hcp Er(0001)/tetragonal HfO2(101) interface; ML-r2SCAN+rVV10 with HSE06 band edges (remark: this method failed a lab check; 4f levels left out); ΦBn 1.37 eV
monoclinic TaAs2(100)/orthorhombic InSbS3(001) interface; ML-r2SCAN+rVV10 with HSE06 band edges (remark: this method failed a lab check); ΦBn 0.45 eV